Estimated by a model fitted to DFT

crystal & symmetry & system & theory & remark & result \\
\hline
diamond cubic Si & Fd-3m & O on Si's site next to Ta on Si's site & surrogate HSE & - & E$_{bind}$ ((O$_{\mathrm{Si}}$–Ta$_{\mathrm{Si}}$)$^{0}$ from O$_{\mathrm{Si}}^{0}$ + Ta$_{\mathrm{Si}}^{0}$, > 0 is attractive) 1.94 eV \\
rutile GeO2 & P42/mnm & Ga on Ge's site next to Li on Ge's site & ML-HSE & - & E$_{bind}$ ((Ga$_{\mathrm{Ge}}$–Li$_{\mathrm{Ge}}$)$^{-1}$ from Ga$_{\mathrm{Ge}}^{-1}$ + Li$_{\mathrm{Ge}}^{0}$, > 0 is attractive) 0.36 eV \\
3C-silicon carbide & F$\bar{4}$3m & Be$_{\mathrm{Si}}$-Ni$_{\mathrm{i}}$ & ML-predicted HSE & shallow levels aren't counted & (0/-1) defect level above the top of the valence band 1.48 eV \\
diamond (carbon) & - & B$_{\mathrm{C}}$-Pt$_{\mathrm{C}}$ & surrogate HSE & - & E$_{bind}$ (E$_{F}$ = E$_{v}$ + E$_{g}$/2, > 0 is attractive) 0.47 eV \\